Rough figures, taken from calculations and perturbed at random

1. monoclinic HfO2, W on Hf's site next to Zr on Hf's site: approximate HSE06 transition level above valence band (+1/0) 3.43 eV
2. α-quartz SiO2, vacant O site next to a vacancy on the Si sublattice: approximate HSE06 position of the 0/-1 level above the VBM 4.54 eV
3. h-BN (P63/mmc), Al on B's site next to B on N's site: approximate HSE06 transition level above valence band (0/-1) 3.44 eV
4. silicon, Sn on Si's site next to interstitial Cl: approximate HSE06 (remark: Sn_Si–Cl_i(+1) is lower with its parts further apart) energy of the +1/0 transition above the valence band top 1.63 eV
5. 4H-SiC (P63mc), substitutional Si on the C sublattice: approximate HSE06 thermodynamic charge transition level (+1/0) from the valence band 0.07 eV
6. zinc-blende GaAs (F-43m), 1NN complex of Ga on the As sublattice with the Zn_Ga substitutional defect: approximate HSE06 energy of the -1/-2 transition above the valence band top 1.23 eV
7. orthorhombic Si2N2O, nearest-neighbour pair of the O vacancy and a vacant O site: approximate HSE06 (-1/-2) level measured from the valence band maximum 5.94 eV
8. alpha-quartz GeO2 (P3121), F_O-V_O pair: approximate HSE06 location of ε(+1/-1) above the valence band edge 4.2 eV
9. monoclinic ZrO2, nearest-neighbour pair of substitutional Ti on the Zr site and substitutional Si on the Zr site: approximate HSE06 (remark: some electrons of Si_Zr–Ti_Zr(-2) may be the host's own) transition level above valence band (-1/-2) 4.92 eV
10. rutile SnO2, Sb_Sn-V_Sn pair: approximate HSE06 (remark: the host may rearrange around Sb_Sn–v_Sn(0); Sb_Sn–v_Sn can rearrange into a lower defect) thermodynamic 0/-2 level above the valence band 1.6 eV
11. zinc-blende GaSb (F-43m), Be on Ga's site next to a vacancy of Ga: approximate HSE06 (remark: Be_Ga–v_Ga(-1) may not be converged) (-1/-2) level measured from the valence band maximum 0.28 eV
12. Hf0.5Zr0.5O2 in hafnia's polar orthorhombic form, with Hf and Zr in alternate (001) planes, nearest-neighbor pair of Y substituting for Zr and Sc at a Hf site: approximate HSE06 0/-2 thermodynamic level (from VBM) 1.15 eV
13. zinc-blende AlAs, complex of silicon substituting for aluminum and a vacancy on the arsenic site: approximate HSE06 (remark: Si_Al–v_As can rearrange into a lower defect) 0/-1 thermodynamic level (from VBM) 1.5 eV
14. β-Ga2O3 (C2/m), S on O's site next to interstitial O: approximate HSE06 position of the 0/-2 level above the VBM 4.46 eV
15. wurtzite GaN, Li_Ga substitutional defect with one Zn atom in place of a host Ga atom as its nearest neighbour: approximate HSE06 -2/-3 ionization level above the VBM 1.84 eV
16. rhombohedral perovskite LaAlO3, nearest-neighbour configuration of the Mg_Al substitutional defect and a single N atom replacing O: approximate HSE06 (remark: Mg_Al–N_O(+1) has rearranged away from the named sites; the host may rearrange around Mg_Al–N_O(+1)) +2/+1 charge-state transition energy above the VBM 1.68 eV
17. zinc-blende InP, complex of a Cd atom occupying an In site and the P vacancy: approximate HSE06 (remark: at or just beyond a band edge in HSE06) transition level above valence band (0/-1) 1.62 eV
18. α-Al2O3 (R-3c), complex of F on the O sublattice and Zr at a site normally held by Al at nearest-neighbour separation: approximate HSE06 +1/0 charge-state transition energy above the VBM 6.2 eV
19. beta-Si3N4 (P63/m), V_N-H_i pair: approximate HSE06 position of the -2/-3 level above the VBM 5.78 eV